formula  symmetry  case  functional  remark  result
YZr2Ir6Pd9  P4/mmm  -  ML-r²SCAN  -  shear modulus 98 GPa
body-centered tetragonal In  -  dilute Sb solute  ML-r²SCAN  -  heat of solution from its element 0.38 eV
Rb2PaBr6  Fm-3m  -  ML-HSEsol  -  estimated band gap 3.25 eV
Y in the Al matrix (T = 600 K)  -  -  ML-r²SCAN  -  free energy of segregation to grain boundaries -0.93 eV
(011̄1)-oriented CaLa₂S₂N surface  #164  -  ML-r²SCAN+rVV10  -  surface energy 0.86 J/m²
Fe₆₀Y₁₉B₂₁ metallic glass  -  -  ML-r²SCAN  a learned potential made the glass  formation energy 0.03 eV/atom
(111)-oriented SmCu₄Ag surface  #216  -  an ML model of the study of adsorption in HSE06+D4 (starting from r²SCAN's structures)  -  adsorption energy of COOH by HSE06+D4 -1.98 eV
a-Ge₄₀Sb₂₁Se₃₉  -  -  ML-r²SCAN with HSE06's shift  a learned potential made the glass; this method failed a lab check  estimated Tauc gap 0.55 eV
Ho3Os4Si13  Pm-3n  -  ML-r²SCAN  -  bulk modulus 157 GPa
junction between K₀.₅Na₀.₅Ta₀.₅Nb₀.₅O₃ and LaScO₃, (001) orientation, at the in-plane lattice constant of SrTiO₃  -  -  an ML model of a dielectric-dependent hybrid + SOC  this method failed a lab check  hole barrier from the first layer into the second -0.19 eV
amorphous 37.7In₂O₃·40.6SnO₂·7.2Ta₂O₅·14.5ZnO  -  -  ML-r²SCAN+rVV10  a learned potential made the glass  Young's modulus 111 GPa
(110)-oriented Ce₂NpRe₁₂B₁₂ surface  #200  -  ML-r²SCAN  -  work function 4.04 eV
WZr  #51  -  ML-PBEsol + SOC  -  resistivity at 300 K 31.6 μΩ cm
1L phosphorene on a Bi(011̄2) electrode  -  -  ML-r²SCAN+rVV10  -  unrelaxed work of separation 0.40 J/m²
(013)-oriented Ti₆AgBi surface  #38  -  ML-r²SCAN  -  work function 3.84 eV
1L MoS₂ on a Ni(100) electrode  -  -  ML-r²SCAN+rVV10 with HSE06 band edges  this method failed a lab check  electron barrier 0.82 eV
(010)-oriented Eu₂RhH₇ surface  #15  -  ML-GGA-PBEsol  -  surface energy 0.53 J/m²
Ga₃VO₆  #148  -  ML-r²SCAN  -  shear modulus 92 GPa
(101)-oriented BaSrCuO₃ surface  #44  -  an ML model of the study of adsorption in HSE06+D4 (starting from r²SCAN's structures)  -  adsorption energy of H by HSE06+D4 -1.46 eV
Tl₂Hg₂PdCl₈  #12  -  ML-r²SCAN and r²SCAN+rVV10  -  electronic permittivity 4.12
amorphous SiO₂/HfO₂ gate stack with 75% Ta–25% Pr oxide dipole layer  -  -  ML-r²SCAN  a learned potential made the glass; this method failed a lab check; the HfO2 is largely crystalline  threshold shift -0.241 V
BaZr₄O₉  #59  evaluated at temperature T = 300 K  ML-r²SCAN  -  isotopically pure lattice thermal conductivity 2.84 W/(m K)
(022̄1)-oriented Rb₂Pb(SeO₄)₂ surface  #166  from the bulk band edges  ML-HSE  -  ionization potential 7.36 eV
MgWMoN4  R3m  -  ML-DD-r²SCANH with spin-orbit coupling  -  estimated band gap 1.26 eV
IrSn₃NbW₃O₁₆  #1  -  ML-r²SCAN  -  estimated band gap 1.63 eV
a-Ga₁₄Sb₁₄Te₃Se₆₉  -  -  ML-r²SCAN  a learned potential made the glass  static dielectric constant 17.8
Zr₄VAu₅  #123  -  ML-r²SCAN  -  bulk modulus 141 GPa
NaNbO3/BaTi0.75Ge0.25O3 on BiAl0.5Lu0.5O3(001)  -  -  an ML model of a dielectric-dependent hybrid + SOC  this method failed a lab check  hole barrier from the first layer into the second -0.21 eV
Pd₈PtAl₂  #12  -  ML-r²SCAN  -  estimated band gap 0.00 eV
PbTiO3/NaNb0.75Sb0.25O3 on KTa0.5Nb0.5O3(001)  -  -  an ML model of a dielectric-dependent hybrid + SOC  this method failed a lab check  hole barrier from the first layer into the second 1.22 eV
SiTeS  #5  evaluated at temperature T = 300 K  ML-r²SCAN+rVV10  -  isotopically pure lattice thermal conductivity 3.4 W/(m K)
(112)-oriented ordered BeTe₀.₅Se₀.₅ surface  #115  -  ML-r²SCAN+rVV10  -  ionization potential 5.81 eV